ML estimates for possibly hypothetical materials

SnC₂NH₈I₃ (Pm, No. 6) by ML-r2SCAN and HSE06 → ε_s 10
Ni₃ZnAlGa (P6̄m2, No. 187) by ML-DFT (r2SCAN) → resistivity ρ at 300 K 8 uOhm cm
calcium titanium silicate (C2/c, No. 15), aluminum-for-titanium substitution (AlTi) by ML-r2SCAN with HSE06 band edges (remark: further charges may be stable) → (0/-1) CTL above the VBM 1.3 eV
Fe₂CoBe(001) surface (P4mm, No. 99) by ML-RPBE → DFT (RPBE) adsorption energy for N* -1.3 eV